NaAcNiWO6 (P21) by ML-HSE06 -> estimated band gap 4.47 eV
Na3SbO4 (No. 13) by ML-HSE06 -> estimated band gap 4.18 eV
Li4Ca3Mn2N6 (lithium calcium manganese nitride) (No. 12) by ML-HSE06 -> estimated band gap 1.25 eV
Ac-Y-In-Cu compound AcYInCu4 (No. 166) by ML-HSE06 -> estimated band gap 0.00 eV
CuZn2AlSe4 (copper zinc aluminum selenide) (No. 121) by ML-GW (G0W0 from r²SCAN) -> estimated band gap 2.03 eV
Ni7CoTa16O48 (nickel cobalt tantalum oxide) (No. 12) by ML-HSE06 -> estimated band gap 3.84 eV
LiYW2Se2O12 (No. 148) by ML-HSE06 -> estimated band gap 4.70 eV
Cs3Na2AgTeO2 (P4/mmm) by ML-GW (G0W0 from r²SCAN) -> estimated band gap 3.07 eV
TiCo5Ga2 (I4/mmm) by ML-HSE06 -> estimated band gap 0.00 eV
KAlSeS (No. 24) by ML-HSE06 -> estimated band gap 4.14 eV
Sr3Mo2N6 (strontium molybdenum nitride) (No. 216) by ML-HSE06 -> estimated band gap 2.76 eV
NbNi6Si (niobium nickel silicide) (No. 221) by ML-HSE06 -> estimated band gap 0.00 eV
Tl2LiV2S6 (C2/m) by ML-HSE06 -> estimated band gap 0.06 eV
C15H11NO2 (No. 4) by ML-HSE06 -> estimated band gap 3.49 eV
Ba2SmMgN3 (Pc) by ML-HSE06 (remark: 4f levels left out) -> estimated band gap 1.78 eV
Fe3NiSn3As4Ru6Pt3 (No. 164) by ML-HSE06 -> estimated band gap 0.00 eV
Sr7Hf7SbP19 (No. 2) by ML-HSE06 -> estimated band gap 0.49 eV
C14H28MnN2O12S2 (No. 2) by ML-HSE06 -> estimated band gap 3.73 eV
ZnBe2O3 (zinc beryllium oxide) (No. 44) by ML-HSE06 -> estimated band gap 5.37 eV
InGa6Al5O18 (indium gallium aluminum oxide) (No. 143) by ML-HSE06 -> estimated band gap 5.29 eV
Sn3Bi2F (Cmcm) by ML-HSE06 -> estimated band gap 0.00 eV
CsPb2BSe4 (No. 146) by ML-HSE06 -> estimated band gap 2.19 eV
Y8Al7CrO24 (yttrium aluminum chromium oxide) (No. 2) by ML-HSE06 -> estimated band gap 5.47 eV
Ca2HfHgSe2F6 (No. 2) by ML-HSE06 -> estimated band gap 2.91 eV
ScIrSe2S (No. 62) by ML-HSE06+D3 -> estimated band gap 1.51 eV
Cd4GeSi3SbP7 (No. 1) by ML-HSE06 -> estimated band gap 1.81 eV
Sr2Pa2O7 (strontium protactinium oxide) (No. 227) by ML-HSE06 -> estimated band gap 4.06 eV
NaRbPu2Cl8 (sodium rubidium plutonium chloride) (No. 10) by ML-HSE06 -> estimated band gap 3.40 eV
Mn4Ta2O9 (manganese tantalum oxide) (No. 165) by ML-HSE06 -> estimated band gap 4.05 eV
SrZnSiO4 (P63) by ML-HSE06 -> estimated band gap 5.42 eV
C10H10Cu2O12 (P21) by ML-HSE06 -> estimated band gap 3.62 eV
Lu2LaO3Cl3 (P21/m) by ML-PBE0 -> estimated band gap 6.72 eV